Within ML-r²SCAN+rVV10, CsLiGa₂Te₂S₂ (space group C2/m) is found to have a calculated density of 4.16 g/cm3.
Cs₂SbAtO₆ (space group C2/m) was studied in ML-r²SCAN+U, where its E_form (SOC) equals -1.27 eV atom⁻¹.
Ba6Y3BiRhS11 (space group C2/m) was studied in ML-r²SCAN+rVV10, where its intensity reflection coefficient at 650 nm equals 19.8 %.
Ag₂MnCl₅ (space group Cc) was studied in ML-DFT-r2SCAN, where its bulk modulus under hydrostatic loading equals 23 GPa.
Fe₂IrGa₃ (space group P4/mmm) was studied in ML-DFT-r2SCAN, where its imaginary part of the interband dielectric function at 3 eV equals 13.2.
Ba2NiRh3 (space group R-3m) was studied in ML-DFT-r2SCAN, where its Debye sound velocity v_D equals 2.04 km s⁻¹.
Zn₃GaB₆SbO₁₂ (space group P-1) was studied in ML-DFT-HSE06, where its birefringence Δn equals 0.173.
Within ML-DFT-r2SCAN, AlZn₁₃CoNi (space group Cmcm) is found to have an imaginary part of the interband dielectric function at 5 eV of 4.96.
Within ML-DFT-HSE06, Ca2Ta2O7 (space group P-1) is found to have a calculated density of 5.82 g/cm3.
Within ML-DFT-r2SCAN, La₃Fe₄Ge₄ (space group C2/m) is found to have a root mean square (RMS) electron velocity on the Fermi surface of 1.79 ×10⁵ m/s.
Within ML-DFT-r2SCAN, CrF (space group P63/mmc) is found to have an intensity reflection coefficient at 633 nm of 40.0 %.
Ba₂SnO₄ (space group Pbam) was studied in ML-DFT-r2SCAN, where its highest long-wavelength LO phonon frequency ω_LO equals 584 cm⁻¹.
C6H14Bi2Br8N2O4S2 (space group P21) was studied in ML-r²SCAN+rVV10 shifted to the HSE06 gap, where its long-wavelength birefringence equals 0.061.
a-C₉₇N₃ (2.924 g/cc) was studied in ML-r²SCAN+rVV10 (remark: a learned potential made the glass; the potential biases the coordination), where its mean coordination equals 3.5.
K2Zr(ClO3)6 (space group R-3) (at 300 K) was studied in ML-DFT-r2SCAN, where its lattice component of thermal conductivity (κ_l) equals 0.75 W m⁻¹ K⁻¹.
Within ML-DFT-r2SCAN, Ca10(VO4)6Se (space group P-3) is found to have an electron polaron coupling constant α of 9.9.